Machine-learning estimates (not calculations).

ML-r²SCAN+rVV10 gives monoclinic GaSiNSeF2 (space group P21/c) a formation energy of -1.9 eV/atom.